{"formula": "P63/mmc MoS2(0001) on Fm-3m RbBr(110)", "xc": "ML-r²SCAN+rVV10 with HSE06 band edges", "valence band lineup (MoS2 measured from RbBr) [eV]": 0.97}
{"formula": "LiBr (100)/Y6WO12 (01-12) heterojunction, lattice match 2", "xc": "ML-r²SCAN+rVV10 with HSE06 band edges", "valence band lineup (LiBr measured from Y6WO12) [eV]": 0.30}